Estimated by a model fitted to DFT

## cubic Ir3Ge7(100) with a cubic ScAl3(100) overlayer
ML-r²SCAN+rVV10 results
ideal work of separation (W_sep): 2.61 J m-2

## Fm-3m NbN(100) on P63/mmc Nb2GaC(0001)
ML-r²SCAN+rVV10 results
ideal work of separation (W_sep): 3.32 J m-2

## B27-TiB(210) with a bcc Mo(100) overlayer
ML-r²SCAN+rVV10 results
ideal work of separation (W_sep): 5.53 J m-2

## tetragonal NiSi3P4(100) with a bcc Nb(100) overlayer
ML-r²SCAN+rVV10 results
remark: this method failed a lab check: work of separation
ideal work of separation (W_sep): 4.21 J m-2

## tetragonal ScPO4(100) with a hexagonal Mg(10-11) overlayer
ML-r²SCAN+rVV10 results
remark: this method failed a lab check: work of separation
ideal work of separation (W_sep): 0.86 J m-2

## hexagonal TiSe(10-10) with a monoclinic Pt5Se4(001) overlayer
ML-r²SCAN+rVV10 results
ideal work of separation (W_sep): 0.74 J m-2

## Im-3m Fe(110) on P-421m BaSe3(100)
ML-r²SCAN+rVV10 results
remark: this method failed a lab check: work of separation
ideal work of separation (W_sep): 2.34 J m-2

## cubic HoTl(110) with an orthorhombic TiGe2(111) overlayer
ML-r²SCAN+rVV10 results
ideal work of separation (W_sep): 2.04 J m-2